Estimated by a model fitted to DFT

Compound & Functional & Ideal work of separation [J m-2] \\
\hline
film of Ni2Si (001) (Pnma) on RuAl (110) (Pm-3m) & ML-r2SCAN+rVV10 & 3.9 \\